Estimates for ideal, clean interfaces

When MnGa (001) [P4/mmm]/PdAs₂ (110) [Pa-3] is calculated with ML-predicted r2SCAN+rVV10, the work of separation is 2.83 J/m^2.
When Ti₂AlN (0001) [P6₃/mmc]/MgB₂ (10-11) [P6/mmm] is calculated with ML-predicted r2SCAN+rVV10, the work of separation is 4 J/m^2.
When GeO₂ (10-10) [P3₁21]/ZnF₂ (110) [P4₂/mnm] is calculated with ML-predicted r2SCAN+rVV10, the work of separation is 1.61 J/m^2.
We ran ML-predicted r2SCAN+rVV10 on Fe (110) [Im-3m]/CdSe (11-20) [P6₃mc] (remark: this method failed a lab check: work of separation) and found that its work of separation is 1.53 J/m^2.
When P63/mmc NiSb(0001) on Fm-3m LaH2(111) is calculated with ML-predicted r2SCAN+rVV10, the work of separation is 2.99 J/m^2.
When Cmcm ScGe(001) on R-3 CaPtF6(01-12) is calculated with ML-predicted r2SCAN+rVV10 (remark: this method failed a lab check: work of separation), the work of separation is 3.86 J/m^2.
We ran ML-predicted r2SCAN+rVV10 on W (110) [Im-3m]/NdMg₂ (110) [Fd-3m] and found that its work of separation is 3.08 J/m^2.
We ran ML-predicted r2SCAN+rVV10 on C-terminated Ti₃AlC (111) covered by Rh (111) (remark: this method has passed no lab check, and failed one on pairs that react) and found that its work of separation is 5.38 J/m^2.
We ran ML-predicted r2SCAN+rVV10 on Cs₂GeF₆ (110) [Fm-3m]/In₄Te₃ (010) [Pnnm] and found that its work of separation is 0.19 J/m^2.
We ran ML-predicted r2SCAN+rVV10 on Fm-3m TaC(100) on P-3m1 SnS2(0001) (remark: this method failed a lab check: work of separation) and found that its work of separation is 0.99 J/m^2.
When LaNi₂ (100) [Fd-3m]/4H SiC (11-20) is calculated with ML-predicted r2SCAN+rVV10 (remark: this method failed a lab check: work of separation), the work of separation is 3.05 J/m^2.
When AuSn₄ (010) [Ccce]/RbN₃ (001) [I4/mcm] is calculated with ML-predicted r2SCAN+rVV10 (remark: this method failed a lab check: work of separation), the work of separation is 0.45 J/m^2.
When W₂C (010) [Pbcn]/Ca₂V₂O₇ (100) [P-1] is calculated with ML-predicted r2SCAN+rVV10 (remark: this method failed a lab check: work of separation), the work of separation is 2.91 J/m^2.
When Cu₃Al (021) [Pmmn]/Au (110) [Fm-3m] is calculated with ML-predicted r2SCAN+rVV10, the work of separation is 3.12 J/m^2.
We ran ML-predicted r2SCAN+rVV10 on PdGe (101) [Pnma]/TaBO₄ (110) [I4₁/amd] (remark: this method failed a lab check: work of separation) and found that its work of separation is 0.71 J/m^2.